# Learned estimates of DFT results for known or invented materials

With ML-HSE06, we obtain for Al on Mg's site in Mg3ZnO4 (space group P-43m) (remark: further charges may be stable) a donor level (+1/0) above Ev of 4.37 eV.